| Formula | Theory | Remark | Valence offset (film less substrate) [eV] |
|---|---|---|---|
| Fddd RuGa2(001)/R-3m Ba2PCl(0001) heterojunction | ML-r²SCAN+rVV10 with HSE06 band edges | - | 0.81 |
| P-62m CaP(10-10)/Fm-3m MnS(100) heterojunction | ML-r²SCAN+rVV10 with HSE06 band edges | - | 1.11 |
| R-3c Al2O3(0001)/F-43m AlSb(111)A heterojunction, coincidence cell 2 | ML-r²SCAN+rVV10 with HSE06 band edges | - | -4.10 |
| Pbam Ca2SnO4(010)/F-43m InAs(110) heterojunction | ML-r²SCAN+rVV10 with HSE06 band edges | - | -2.59 |
| C2/c SrGeO3(10-1)/Fm-3m CaF2(110) heterojunction | ML-r²SCAN+rVV10 with HSE06 band edges | - | 2.08 |
| Fm-3m KBr(100)/C2/m SrBi2O4(100) heterojunction | ML-r²SCAN+rVV10 with HSE06 band edges | - | -1.04 |
| R-3m Bi2Te3(0001) on Pn-3m SiC2N4(111) | ML-r²SCAN+rVV10 with HSE06 band edges | - | 1.19 |
| F-43m YPtSb(100) on P63/mmc MoTe2(0001) | ML-r²SCAN+rVV10 with HSE06 band edges | - | 1.14 |
| F-43m CdSe(110)/Pbam PbZrO3(001) heterojunction | ML-r²SCAN+rVV10 with HSE06 band edges | - | 1.03 |
| R-3m KBiS2(10-14)/Pnma Sb2S3(100) heterojunction | ML-r²SCAN+rVV10 with HSE06 band edges | - | 0.17 |
| Fm-3m CaSe(100)/F-43m ZrCoBi(100) heterojunction, coincidence cell 3 | ML-r²SCAN+rVV10 with HSE06 band edges | - | -1.73 |
| Pnma CaSc2O4(001)/Fd-3m La2Hf2O7(110) heterojunction | ML-r²SCAN+rVV10 with HSE06 band edges | - | 0.26 |
| Cmc21 Cs2S3(010) on I4/mmm Th2N2Te(102) | ML-r²SCAN+rVV10 with HSE06 band edges | - | -1.24 |
| P-421m BaTe3(001)/I4/mmm XeF2(101) heterojunction | ML-r²SCAN+rVV10 with HSE06 band edges | - | 2.38 |
| Fm-3m BaF2(110) on F-43m CdTe(110) | ML-r²SCAN+rVV10 with HSE06 band edges | - | -4.31 |
| C2/m AlNbO4(001)/P63/mmc NbTe2(0001) heterojunction | ML-r²SCAN+rVV10 with HSE06 band edges | - | -2.78 |
| Fm-3m Rb2S(111)/P42/mnm MgSb2O6(001) heterojunction, coincidence cell 2 | ML-r²SCAN+rVV10 with HSE06 band edges | - | 1.00 |
| P42/mnm MgF2(110)/Cmc21 Sr2Nb2O7(010) heterojunction | ML-r²SCAN+rVV10 with HSE06 band edges | - | -2.65 |
| P21/m ZrSe3(001)/P42/mnm MnF2(100) heterojunction | ML-r²SCAN+rVV10 with HSE06 band edges | - | 1.56 |
| Pa-3 MgSe2(100)/Fm-3m BaO(100) heterojunction | ML-r²SCAN+rVV10 with HSE06 band edges | - | -0.83 |
| P21/c La2Si2O7(001)/Pnma NdGaO3(110) heterojunction | ML-r²SCAN+rVV10 with HSE06 band edges | 4f levels left out | -0.16 |
| R-3m RbTmO2(10-14) on R-3m Sr3P2O8(01-12) | ML-r²SCAN+rVV10 with HSE06 band edges | 4f levels left out | 1.74 |
| P31c Si3N4(10-10)/I-42m Cu2HgGeS4(001) heterojunction | ML-r²SCAN+rVV10 with HSE06 band edges | - | -0.94 |
| Pnma Sr3SiO(010)/I4/mmm Sr2TiO4(001) heterojunction | ML-r²SCAN+rVV10 with HSE06 band edges | - | 3.54 |
| Fd-3m Si(111)/I-42m Zr3GeO8(001) heterojunction | ML-r²SCAN+rVV10 with HSE06 band edges | - | 4.04 |
| P3121 BaZnO2(0001)/R3m CsGeI3(11-20) heterojunction | ML-r²SCAN+rVV10 with HSE06 band edges | - | -1.73 |
| P63/mmc MoTe2(0001)/P-4m2 AlGaAs2(100) [zincblende (110)] heterojunction | ML-r²SCAN+rVV10 with HSE06 band edges | - | 0.21 |
| Immm Rb2PtS2(001)/Ia-3 In2O3(110) heterojunction | ML-r²SCAN+rVV10 with HSE06 band edges | - | 1.88 |
| P-3m1 ThCu2P2(0001)/Fd-3m C(111) heterojunction | ML-r²SCAN+rVV10 with HSE06 band edges | - | 0.98 |
| P42/mnm GeO2(100)/P63/mmc Sc2O2S(0001) heterojunction | ML-r²SCAN+rVV10 with HSE06 band edges | - | -2.20 |
| Fm-3m SrS(100)/I4/mmm Ca4As2O(001) heterojunction | ML-r²SCAN+rVV10 with HSE06 band edges | - | -1.71 |
| Fm-3m LiF(100)/I-42d MgGeAs2(001) heterojunction | ML-r²SCAN+rVV10 with HSE06 band edges | - | -5.47 |